crystal & functional & remark & predicted Tauc gap [eV] \\
\hline
a-Nb$_{34}$Ge$_{24}$Se$_{42}$ & ML-r2SCAN with HSE06's shift & a learned potential made the glass; this method failed a lab check & 1.85 \\
amorphous 37.5ZrO$_{2}$–32.3TiO$_{2}$–26CaO–4.2B$_{2}$O$_{3}$ (mol%) & ML-r2SCAN with HSE06's shift & a learned potential made the glass; this method failed a lab check & 4.50 \\
a-Sb$_{13}$Ti$_{16}$Te$_{71}$ & ML-r2SCAN with HSE06's shift & a learned potential made the glass; this method failed a lab check & 0.77 \\
amorphous Se23Ge24Si9Hf44 & ML-r2SCAN with HSE06's shift & a learned potential made the glass; this method failed a lab check & 2.24 \\
amorphous Si71Ca18Sc11 oxynitride with 71% N & ML-r2SCAN with HSE06's shift & a learned potential made the glass; this method failed a lab check & 4.30 \\
a-Ga$_{33}$Te$_{67}$ & ML-r2SCAN with HSE06's shift & a learned potential made the glass; this method failed a lab check & 0.83 \\
amorphous 33Y$_{2}$O$_{3}$–32.1Sc$_{2}$O$_{3}$–13.4Al$_{2}$O$_{3}$–21.4WO$_{3}$ (mol%) & ML-r2SCAN with HSE06's shift & a learned potential made the glass; this method failed a lab check & 4.49 \\
amorphous 30.7Ta$_{2}$O$_{5}$–39.2GeO$_{2}$–30.1HfO$_{2}$ (mol%) & ML-r2SCAN with HSE06's shift & a learned potential made the glass; this method failed a lab check & 4.97 \\
amorphous 66.7SiO$_{2}$–13Lu$_{2}$O$_{3}$–20.3ZrO$_{2}$ (mol%) & ML-r2SCAN with HSE06's shift & a learned potential made the glass; this method failed a lab check & 5.79 \\
amorphous 31.6Al$_{2}$O$_{3}$–51.3ZrO$_{2}$–17.1HfO$_{2}$ (mol%) & ML-r2SCAN with HSE06's shift & a learned potential made the glass; this method failed a lab check & 5.41 \\
a-Al$_{0.7}$Ca$_{0.3}$O$_{1.085}$N$_{0.177}$ & ML-r2SCAN with HSE06's shift & a learned potential made the glass; this method failed a lab check & 4.77 \\
amorphous 48Nb$_{2}$O$_{5}$–40SiO$_{2}$–12Al$_{2}$O$_{3}$ (mol%) & ML-r2SCAN with HSE06's shift & a learned potential made the glass; this method failed a lab check & 4.38 \\
amorphous 78.7ZrO$_{2}$–9.3La$_{2}$O$_{3}$–12SiO$_{2}$ (mol%) & ML-r2SCAN with HSE06's shift & a learned potential made the glass; this method failed a lab check & 5.25 \\
amorphous 48.1B$_{2}$O$_{3}$–26.7GeO$_{2}$–25.2PbO (mol%) & ML-r2SCAN with HSE06's shift & a learned potential made the glass; this method failed a lab check & 5.18 \\
amorphous Ga34Ge18Se48 & ML-r2SCAN with HSE06's shift & a learned potential made the glass; this method failed a lab check & 1.14 \\
a-La$_{0.91}$Si$_{0.09}$O$_{0.741}$N$_{0.536}$ & ML-r2SCAN with HSE06's shift & a learned potential made the glass; this method failed a lab check & 2.86 \\
a-Hf$_{0.93}$Zr$_{0.07}$O$_{0.8}$N$_{0.8}$ & ML-r2SCAN with HSE06's shift & a learned potential made the glass; this method failed a lab check & 3.17 \\
a-Lu$_{0.78}$Al$_{0.22}$O$_{0.502}$N$_{0.665}$ & ML-r2SCAN with HSE06's shift & a learned potential made the glass; this method failed a lab check & 3.19 \\
amorphous Na63B37 oxynitride with 21% N & ML-r2SCAN with HSE06's shift & a learned potential made the glass; this method failed a lab check & 4.37 \\
amorphous 81SiO$_{2}$–19Li$_{2}$O (mol%) & ML-r2SCAN with HSE06's shift & a learned potential made the glass; this method failed a lab check & 6.85 \\
amorphous 43P$_{2}$O$_{5}$–29Y$_{2}$O$_{3}$–28B$_{2}$O$_{3}$ (mol%) & ML-r2SCAN with HSE06's shift & a learned potential made the glass; this method failed a lab check & 7.04 \\
amorphous La73Ti18Al6Hf3 oxide & ML-r2SCAN with HSE06's shift & a learned potential made the glass; this method failed a lab check & 4.72 \\
amorphous Mg52Si30Y9Zr9 oxynitride with 22% N & ML-r2SCAN with HSE06's shift & a learned potential made the glass; this method failed a lab check & 4.49 \\
a-Ge$_{33}$As$_{42}$Se$_{25}$ & ML-r2SCAN with HSE06's shift & a learned potential made the glass; this method failed a lab check & 0.75 \\